Machine-learning estimates, not calculations

compound  space group  case  method  remark  result
cubic Y2O3  Ia-3  W on Y's site next to a vacancy of Y  ML-estimated HSE06 hybrid DFT  -  E<sub>bind</sub> (positive = bound) for W<sub>Y</sub>[0] + Vac<sub>Y</sub>[3−] -> (W<sub>Y</sub>–Vac<sub>Y</sub>)[3−] 0.41 eV
4H-carborundum  -  magnesium–copper complex (Mg<sub>Si</sub>–Cu<sub>i</sub>)  estimated HSE06 hybrid DFT  -  E<sub>bind</sub> (positive = bound) for Mg<sub>Si</sub>[2−] + Cu<sub>i</sub>[1+] -> (Mg<sub>Si</sub>–Cu<sub>i</sub>)[1−] 1.7 eV
carbon (C)  Fd-3m  titanium–oxygen complex (Ti<sub>C</sub>–O<sub>i</sub>)  ML-estimated HSE06 hybrid DFT  shallow levels aren't counted  (1+/0) thermodynamic transition level above the valence band edge 1.31 eV
hafnium(IV) silicate (HfSiO<sub>4</sub>)  I4<sub>1</sub>/amd  copper–phosphorus complex (Cu<sub>Hf</sub>–P<sub>Si</sub>)  surrogate HSE06 hybrid DFT  shallow levels aren't counted  (2−/4−) thermodynamic transition level above the valence band edge 6.43 eV
elemental silicon (Si)  -  vacancy–nitrogen complex (Vac<sub>Si</sub>–N<sub>i</sub>)  estimated HSE06 hybrid DFT  -  E<sub>bind</sub> (positive = bound) for neutral pair from neutral constituents 2.83 eV
aluminium arsenide (AlAs)  -  manganese–strontium complex (Mn<sub>Al</sub>–Sr<sub>Al</sub>)  ML-estimated HSE06 hybrid DFT  -  E<sub>bind</sub> (positive = bound) for Mn<sub>Al</sub>[0] + Sr<sub>Al</sub>[1−] -> (Mn<sub>Al</sub>–Sr<sub>Al</sub>)[1−] 0.22 eV
tungsten(IV) sulfide (WS<sub>2</sub>)  P6<sub>3</sub>/mmc  Si<sub>i</sub> diffusion, bulk 2H, net charge 0  ML-predicted HSE06 hybrid DFT  -  migration barrier 0.92 eV
sapphire (aluminium oxide)  -  aluminum–vacancy complex (Al<sub>O</sub>–Vac<sub>Al</sub>)  ML-estimated HSE06 hybrid DFT  -  E<sub>bind</sub> (positive = bound) for Al<sub>O</sub>[3+] + Vac<sub>Al</sub>[3−] -> (Al<sub>O</sub>–Vac<sub>Al</sub>)[0] 5 eV
aluminium nitride (AlN)  -  calcium–iron complex (Ca<sub>Al</sub>–Fe<sub>Al</sub>)  ML-predicted HSE06 hybrid DFT  -  E<sub>bind</sub> (positive = bound) for Ca<sub>Al</sub>[1−] + Fe<sub>Al</sub>[0] -> (Ca<sub>Al</sub>–Fe<sub>Al</sub>)[1−] 0.16 eV
zinc(II) sulfide (ZnS)  F-43m  Mo<sub>i</sub> diffusion, zinc-blende, net charge +4  estimated HSE06 hybrid DFT  -  migration barrier 1.6 eV
monoclinic HfO2  P21/c  Ba on Hf's site next to Cd on Hf's site  ML-HSE06 hybrid DFT  -  E<sub>bind</sub> (positive = bound) for neutral pair from neutral constituents 1.32 eV
bixbyite In2O3  Ia-3  N on O's site next to interstitial Na  ML-HSE06 hybrid DFT  shallow levels aren't counted  (3+/2+) thermodynamic transition level above the valence band edge 1.13 eV
yttrium oxide fluoride (YOF)  R-3m  Na<sub>i</sub> diffusion, rhombohedral, singly positive  surrogate r2SCAN meta-GGA  -  migration barrier 1.97 eV
indium monophosphide (InP)  -  barium–zinc complex (Ba<sub>In</sub>–Zn<sub>In</sub>)  ML-predicted HSE06 hybrid DFT  -  E<sub>bind</sub> (positive = bound) for Ba<sub>In</sub>[1+] + Zn<sub>In</sub>[1−] -> (Ba<sub>In</sub>–Zn<sub>In</sub>)[0] 0.65 eV
cadmium(II) telluride (CdTe)  -  defect pair of a tellurium vacancy defect and the vanadium interstitial  surrogate HSE06 hybrid DFT  shallow levels aren't counted  (1+/0) thermodynamic transition level above the valence band edge 1.35 eV
yttrium aluminium garnet (Y<sub>3</sub>Al<sub>5</sub>O<sub>12</sub>)  Ia-3d  W<sub>i</sub> diffusion, garnet, net charge +6  ML-predicted r2SCAN meta-GGA  -  migration barrier 1.95 eV